Estimated by a model fitted to DFT

[ML-predicted r2SCAN+rVV10] TiSi2(010) (Fddd)/LuPO4(110) junction (remark: this method failed a lab check: work of separation): work of separation = 0.9 J/m²
[ML-predicted r2SCAN+rVV10] Mo3Ga(111)/Tc(0001) junction: work of separation = 5.1 J/m²
[ML-predicted r2SCAN+rVV10] Pnma Sb2S3(101) on Fdd2 Au2O3(110): work of separation = 1.9 J/m²
[ML-predicted r2SCAN+rVV10] Ir3Si(110)/CoSn2(110) junction: work of separation = 3.6 J/m²
[ML-predicted r2SCAN+rVV10] In2Ge2O7(110)/TbN(100) junction: work of separation = 1.8 J/m²
[ML-predicted r2SCAN+rVV10] P4/nmm LaCuOSe(101) on Fm-3m Li3Sb(111): work of separation = 1.1 J/m²
[ML-predicted r2SCAN+rVV10] BaZrO3(100)/AgSbF6(100) junction: work of separation = 1.1 J/m²
[ML-predicted r2SCAN+rVV10] Cr3Si(110)/RbI(110) junction (remark: this method failed a lab check: work of separation): work of separation = 0.6 J/m²
[ML-predicted r2SCAN+rVV10] SrTl(110)/YSi(001) junction: work of separation = 1.3 J/m²
[ML-predicted r2SCAN+rVV10] TiSi(110)/Nb3Sn(100) junction: work of separation = 3.5 J/m²
[ML-predicted r2SCAN+rVV10] P-3m1 Ni2In3(10-10) on I-42d AgInS2(110) (remark: this method failed a lab check: work of separation): work of separation = 1.5 J/m²
[ML-predicted r2SCAN+rVV10] TiW(110) [bcc (110)]/CuInO2(01-12) junction (remark: this method failed a lab check: work of separation): work of separation = 3.1 J/m²
[ML-predicted r2SCAN+rVV10] YPo(100)/YPt2(110) junction: work of separation = 2.1 J/m²
[ML-predicted r2SCAN+rVV10] PdGa(100)/TaO2(100) junction: work of separation = 1.1 J/m²
[ML-predicted r2SCAN+rVV10] LaMg3(111)/TaB2(0001) junction: work of separation = 3.7 J/m²
[ML-predicted r2SCAN+rVV10] Fm-3m Co(111) on P63/mmc Mg(10-11): work of separation = 2.7 J/m²